Surrogate-model predictions

Mo3Ge (100) (Pm-3n) with a FeAl6 (111) (Cmcm) overlayer | ML-predicted r2SCAN+rVV10 | work of separation: 3.7 J/m²
YPtSb (100) (F-43m) with a Ni5Ge3 (100) (C2) overlayer | ML-predicted r2SCAN+rVV10 (remark: this method failed a lab check: work of separation) | work of separation: 2.6 J/m²
Ca3WO6 (001) (P2_1/c) with a NaCl (100) (Fm-3m) overlayer | ML-predicted r2SCAN+rVV10 | work of separation: 1 J/m²
ZnF2 (110) (P4_2/mnm) with an In (110) (I4/mmm) overlayer | ML-predicted r2SCAN+rVV10 (remark: this method failed a lab check: work of separation) | work of separation: 0.5 J/m²
KBr (100) (Fm-3m) with an Y2Ge2O7 (001) (P4_32_12) overlayer | ML-predicted r2SCAN+rVV10 | work of separation: 0.6 J/m²
SrHg (110) (Pm-3m) with a W2B (001) (I4/mcm) overlayer | ML-predicted r2SCAN+rVV10 | work of separation: 2.3 J/m²
AlF3 (0001) (R-3c) with a C (0001) (P6_3/mmc) overlayer | ML-predicted r2SCAN+rVV10 (remark: this method failed a lab check: work of separation) | work of separation: 0.2 J/m²
Ca2PI (0001) (R-3m) with a Nd (0001) (P6_3/mmc) overlayer | ML-predicted r2SCAN+rVV10 (remark: this method failed a lab check: work of separation) | work of separation: 0.5 J/m²
P6/mmm LaGa2(10-12) on Pm-3m YAg(110) | ML-predicted r2SCAN+rVV10 | work of separation: 2.1 J/m²
RbErS2 (10-14) (R-3m) with a TiN (100) (Fm-3m) overlayer | ML-predicted r2SCAN+rVV10 (remark: this method failed a lab check: work of separation) | work of separation: 0.7 J/m²
Be (0001)/wurtzite-type BeO (11−20) | ML-predicted r2SCAN+rVV10 (remark: this method failed a lab check: a work of adhesion's change between two substrates) | work of separation: 0.6 J/m²
PbTiO3 (210) (P4mm) with a Mo2N (100) (I4_1/amd) overlayer | ML-predicted r2SCAN+rVV10 (remark: this method failed a lab check: work of separation) | work of separation: 2.1 J/m²
ZnIn2Te4 (100) (I-4) with a LiI (100) (Fm-3m) overlayer | ML-predicted r2SCAN+rVV10 | work of separation: 0.2 J/m²
PtTe (0001) (R-3m) with a PaN (100) (Fm-3m) overlayer | ML-predicted r2SCAN+rVV10 | work of separation: 1.8 J/m²
BP (110) (F-43m) with an Au (110) (Fm-3m) overlayer | ML-predicted r2SCAN+rVV10 (remark: this method failed a lab check: work of separation) | work of separation: 1.8 J/m²
TiIr3 (110) (Pm-3m) with a VTc (111) (Pm-3m) overlayer | ML-predicted r2SCAN+rVV10 | work of separation: 6.2 J/m²
BeTe (100) (F-43m) with a NbPd3 (001) (I4/mmm) overlayer | ML-predicted r2SCAN+rVV10 (remark: this method failed a lab check: work of separation) | work of separation: 2.7 J/m²
Bi (0001)/scheelite-type HfGeO4 (001) | ML-predicted r2SCAN+rVV10 (remark: this method failed a lab check: a work of adhesion's change between two substrates) | work of separation: 0.3 J/m²
Sb2Se3 (100) (Pnma) with an In (101) (I4/mmm) overlayer | ML-predicted r2SCAN+rVV10 (remark: this method failed a lab check: work of separation) | work of separation: 0.4 J/m²
CdO (100) (Fm-3m) with a CoSn (10-10) (P6/mmm) overlayer | ML-predicted r2SCAN+rVV10 (remark: this method failed a lab check: work of separation) | work of separation: 1.4 J/m²
YbIn (100) (Pm-3m) with a PtSe2 (0001) (P-3m1) overlayer | ML-predicted r2SCAN+rVV10 | work of separation: 1.7 J/m²
Ni3C (11-23) (R-3c) with an YZn (100) (Pm-3m) overlayer | ML-predicted r2SCAN+rVV10 | work of separation: 4.1 J/m²
GaN (0001)A (P6_3mc) with an Er (0001) (P6_3/mmc) overlayer | ML-predicted r2SCAN+rVV10 (remark: this method failed a lab check: work of separation) | work of separation: 4.1 J/m²
Ru (10-10) (P6_3/mmc) with a HfC (100) (Fm-3m) overlayer | ML-predicted r2SCAN+rVV10 | work of separation: 3.4 J/m²
CdO (100) (Fm-3m) with a TiSi2 (010) (Cmcm) overlayer | ML-predicted r2SCAN+rVV10 (remark: this method failed a lab check: work of separation) | work of separation: 2.3 J/m²
LaSF (001) (P4/nmm) with a ZnSb (010) (Pbca) overlayer | ML-predicted r2SCAN+rVV10 | work of separation: 0.4 J/m²
RbHoO2 (10-11) (R-3m) with a HfGeTe4 (010) (Cmc2_1) overlayer | ML-predicted r2SCAN+rVV10 | work of separation: 0.4 J/m²
LaGa2 (10-11) (P6/mmm) with an YH2 (110) (Fm-3m) overlayer | ML-predicted r2SCAN+rVV10 | work of separation: 1.4 J/m²
CrB (010) (Cmcm) with a PdCu3 (100) (Pm-3m) overlayer | ML-predicted r2SCAN+rVV10 | work of separation: 3.7 J/m²
Sr4P2O (110) (I4/mmm) with a MgB2 (10-10) (P6/mmm) overlayer | ML-predicted r2SCAN+rVV10 (remark: this method failed a lab check: work of separation) | work of separation: 1.3 J/m²
GaAs (111)A (F-43m) with an InP (111)A (F-43m) overlayer | ML-predicted r2SCAN+rVV10 | work of separation: 1.8 J/m²
Pr2O2Te (101) (I4/mmm) with a ZrN (100) (Fm-3m) overlayer | ML-predicted r2SCAN+rVV10 (remark: this method failed a lab check: work of separation) | work of separation: 0.9 J/m²